{"formula": "interface of Hg0.3125Zn0.375Cd0.3125Se with In0.125Al0.125Ga0.75As0.8125Sb0.1875, strained to Al0.0625Ga0.9375As0.625Sb0.375 (001)", "xc": "ML-HSE06 + spin-orbit coupling", "remark": "this method failed a lab check", "CBM of In0.125Al0.125Ga0.75As0.8125Sb0.1875 relative to Hg0.3125Zn0.375Cd0.3125Se [eV]": 0.57}
{"formula": "interface of AlP1−xSbx (x = 0.125) with Hg0.0625Mg0.9375S0.625Se0.375, strained to Hg0.3125Mg0.6875S (001)", "xc": "ML-HSE06 + spin-orbit coupling", "remark": "this method failed a lab check", "CBM of Hg0.0625Mg0.9375S0.625Se0.375 relative to AlP0.875Sb0.125 [eV]": 0.19}